orthorhombic Pd₅In₂Ga (No. 55); ML-r2SCAN meta-GGA; bulk modulus B_0: 151 GPa